Machine-learning estimates, not calculations

With estimated HSE06, we obtain for the La_Mo substitutional defect and a single Sc atom replacing Mo on neighbouring sites in 2H-MoS2 [P63/mmc] a binding energy associated with La_Mo(0) + Sc_Mo(-1) → La_Mo–Sc_Mo(-1) of 0.76 eV.

With surrogate HSE06, we obtain for one Cl atom in an interstitial position immediately neighbouring the B_Sn substitutional defect in rutile SnO2 [P42/mnm] a reaction energy gain for B_Sn(+1) + Cl_i(+1) → B_Sn–Cl_i(+2) of 1.59 eV.

With ML-estimated HSE06, we obtain for a nearest-neighbor pair of an O_i interstitial and K replacing a Hf atom in monoclinic HfO2 a neutral complex dissociation energy of 1.72 eV.

Calculations on substitutional Ga on the O site and Re on the Zn sublattice side by side in wurtzite ZnO with estimated HSE06 yield a neutral complex dissociation energy of 3.13 eV.

With ML-predicted HSE06 hybrid DFT, we obtain for interstitial C next to interstitial vanadium (V, which isn't a vacancy) in β-Ga2O3 [C2/m] a binding energy (positive if they attract) (Fermi level at mid-gap) of -0.46 eV.

Calculations on Cl on C's site next to S on Si's site in 3C-SiC [F-43m] with ML-predicted HSE06 yield a binding energy (positive if they attract) (Cl_C(+1) + S_Si(+1) → Cl_C–S_Si(+2)) of 1.61 eV.

With surrogate HSE06, we obtain for one Nb atom in place of a host B atom directly beside one Si atom in place of a host B atom in cubic BN a pair binding energy at total charge 0 of 1.33 eV.

Calculations on one B atom in place of a host Si atom immediately neighbouring an interstitial Cr atom in α-quartz SiO2 with ML-estimated HSE06 yield a defect-pair binding energy for B_Si(-1) + Cr_i(+1) → B_Si–Cr_i(0) of 1.86 eV.

Calculations on the Mg_Ca-Cu_i complex in CaF2 [Fm-3m] with ML-predicted HSE06 yield a pair binding energy at total charge +3 of 0.42 eV.

With ML-HSE06, we obtain for the nearest-neighbour pair of a single Sb atom replacing Si and a single C atom replacing Si in β-Si3N4 a defect-pair binding energy for C_Si(0) + Sb_Si(-1) → C_Si–Sb_Si(-1) of 1.26 eV.

With ML-HSE06, we obtain for the H interstitial immediately neighbouring a single Sr atom replacing Ga in zinc-blende GaAs a pair binding energy (Sr_Ga(-1) + H_i(+1) → Sr_Ga–H_i(0)) of 0.89 eV.

With ML-estimated HSE06, we obtain for the nearest-neighbour pair of one Se atom in place of a host O atom and Ba occupying one Ge site in quartz-type GeO2 a binding energy (positive if they attract) (Ba_Ge(+1) + Se_O(+1) → Ba_Ge–Se_O(+2)) of 3.6 eV.

Calculations on a complex of Be substituting for Zn and Mg substituting for In in crystalline InGaZnO4, with Ga and Zn ordered in rows with ML-estimated HSE06 yield an energy gain upon Be_Zn(0) + Mg_In(0) → Be_Zn–Mg_In(0) of 0.18 eV.

Calculations on a complex of Sn on the In site and a Ti atom occupying an In site in zinc-blende InP with surrogate HSE06 yield a neutral-state association energy of -0.01 eV.

Calculations on the Sb_Al-Na_i complex in wurtzite AlN with ML-HSE06 yield a neutral complex dissociation energy of 1.33 eV.

Calculations on the Ca_B substitutional defect next to the N_i defect in cubic BAs with ML-estimated HSE06 yield a complex binding energy for total charge -1 of 0.46 eV.